orthorhombic Sr4As2O (Cmce), (1 1 0) facet; ML-r2SCAN+rVV10; predicted electronic band gap of the surface 1.16 eV